Formula, Space group, Functional, ε_2^inter(5 eV)
cubic lithium cobalt oxide (LiCo2O4), Fd-3m, ML-DFT-r2SCAN, 3.30
La4PTe2S, P2/m, ML-r²SCAN+rVV10, 8.13